Machine-learning estimates for real and hypothetical materials (not simulated directly)

Task: estimate the ML model of the study of adsorption in HSE06 (starting from r2SCAN's structures) result for the (0 0 1) facet of monoclinic Rb₂PdBr₄ in C2/m, No. 12.
Answer: adsorption energy of O by HSE06 3.21 eV